{"formula": "AlAs0.125Sb0.875/Al0.375Ga0.625As0.4375Sb0.5625 on InAs(001)", "xc": "ML-HSE06 + spin-orbit coupling", "remark": "this method failed a lab check", "valence-band edge of AlAs0.125Sb0.875 above that of Al0.375Ga0.625As0.4375Sb0.5625 [eV]": -0.21}
{"formula": "Al0.125Ga0.875Sb/In0.375Ga0.625Sb on InP(001)", "xc": "ML-HSE06 + spin-orbit coupling", "remark": "this method failed a lab check", "valence-band edge of Al0.125Ga0.875Sb above that of In0.375Ga0.625Sb [eV]": -0.19}
{"formula": "Al0.5625Ga0.4375N/In0.0625Al0.3125Ga0.625N heterojunction, (10−10) orientation, at the in-plane lattice constant of GaN", "xc": "ML-HSE06 + spin-orbit coupling", "remark": "this method failed a lab check", "valence-band edge of Al0.5625Ga0.4375N above that of In0.0625Al0.3125Ga0.625N [eV]": -0.19}
{"formula": "In0.125Al0.3125Ga0.5625As/Al0.75Ga0.25As0.6875Sb0.3125 on Si0.5Ge0.5(001)", "xc": "ML-HSE06 + spin-orbit coupling", "remark": "this method failed a lab check", "valence-band edge of In0.125Al0.3125Ga0.5625As above that of Al0.75Ga0.25As0.6875Sb0.3125 [eV]": -0.26}
{"formula": "CdS0.125Se0.625Te0.25/Hg0.625Zn0.375Se heterojunction, (110) orientation, at the in-plane lattice constant of GaSb", "xc": "ML-HSE06 + spin-orbit coupling", "remark": "this method failed a lab check", "valence-band edge of CdS0.125Se0.625Te0.25 above that of Hg0.625Zn0.375Se [eV]": -0.07}
{"formula": "Al0.1875Ga0.8125As/Si0.90625Sn0.09375 heterojunction, (001) orientation, at the in-plane lattice constant of Al0.1875Ga0.8125As", "xc": "ML-HSE06 + spin-orbit coupling", "remark": "this method failed a lab check", "valence-band edge of Al0.1875Ga0.8125As above that of Si0.90625Sn0.09375 [eV]": -0.15}
{"formula": "GaAs/GaAs0.5625Sb0.4375 heterojunction, (001) orientation, at the in-plane lattice constant of InP", "xc": "ML-HSE06 + spin-orbit coupling", "remark": "this method failed a lab check", "valence-band edge of GaAs above that of GaAs0.5625Sb0.4375 [eV]": -0.18}
{"formula": "In0.5625Al0.4375As/Al0.9375Ga0.0625P0.625Sb0.375 heterojunction, (110) orientation, at the in-plane lattice constant of GaAs", "xc": "ML-HSE06 + spin-orbit coupling", "remark": "this method failed a lab check", "valence-band edge of In0.5625Al0.4375As above that of Al0.9375Ga0.0625P0.625Sb0.375 [eV]": 0.05}
{"formula": "InAs0.875Sb0.125/Al0.5625Ga0.4375Sb on GaSb(110)", "xc": "ML-HSE06 + spin-orbit coupling", "remark": "this method failed a lab check", "valence-band edge of InAs0.875Sb0.125 above that of Al0.5625Ga0.4375Sb [eV]": -0.24}
{"formula": "In0.25Ga0.75As0.0625Sb0.9375/Al0.9375Ga0.0625Sb on InAs0.5Sb0.5(001)", "xc": "ML-HSE06 + spin-orbit coupling", "remark": "this method failed a lab check", "valence-band edge of In0.25Ga0.75As0.0625Sb0.9375 above that of Al0.9375Ga0.0625Sb [eV]": 0.41}
{"formula": "In0.9375Al0.0625As0.9375Sb0.0625/In0.625Al0.25Ga0.125Sb on InAs(001)", "xc": "ML-HSE06 + spin-orbit coupling", "remark": "this method failed a lab check", "valence-band edge of In0.9375Al0.0625As0.9375Sb0.0625 above that of In0.625Al0.25Ga0.125Sb [eV]": -0.68}
{"formula": "Zn0.5625Cd0.4375Se/Zn0.25Cd0.125Mg0.625Se heterojunction, (001) orientation, at the in-plane lattice constant of Zn0.375Cd0.625Se", "xc": "ML-HSE06 + spin-orbit coupling", "remark": "this method failed a lab check", "valence-band edge of Zn0.5625Cd0.4375Se above that of Zn0.25Cd0.125Mg0.625Se [eV]": 0.51}